Estimated by a model fitted to DFT

- 4H-SiC, vacancy-F pair (V(C)–F(i)): surrogate HSE06 pair binding energy (positive = bound) for neutral pair from neutral constituents 4.31 eV